{"formula": "orthorhombic WHfBaO6 (110) surface", "sg": "Pnnm", "xc": "ML-RPBE", "DFT (RPBE) adsorption energy for N* [eV]": 2.31}
{"formula": "tetragonal InAu2Th2 (210) surface", "sg": "P4/mbm", "xc": "ML-r2SCAN meta-GGA", "r²SCAN adsorption energy of H [eV]": -0.73}
{"formula": "orthorhombic InC2 (001) surface", "sg": "Immm", "xc": "an ML model of the study of adsorption in HSE06 (starting from r²SCAN's structures)", "hybrid-DFT (HSE06) adsorption energy for *O [eV]": 1.46}
{"formula": "trigonal Ti4Ca15O24 (10-11) surface", "sg": "P-3m1", "xc": "ML-RPBE", "ΔE_CO* (RPBE) [eV]": -0.95}
{"formula": "YMg5Pd", "sg": "Cmcm", "case": "(110) surface", "xc": "ML-RPBE", "DFT (RPBE) adsorption energy for H* [eV]": -0.34}
{"formula": "LiMgFeGd2NbO8", "sg": "C2/m", "case": "(001) surface", "xc": "an ML model of the study of adsorption in HSE06 (starting from r²SCAN's structures)", "NH3 adsorption energy (HSE06) [eV]": -0.96}
{"formula": "hexagonal Ni4ZrB (11-24) surface", "sg": "P6/mmm", "xc": "ML-RPBE", "DFT (RPBE) adsorption energy for O* [eV]": -1.34}
{"formula": "cubic AlBe4Sc (111) surface", "sg": "F-43m", "xc": "ML-RPBE", "ΔE_OH* (RPBE) [eV]": -1.81}